Estimated by a model fitted to DFT

We ran surrogate r²SCAN+rVV10 on zinc-blende ZnTe (110) grown on tetragonal Ba3In2O6 (001) and found that its work of separation is 0.55 J m⁻².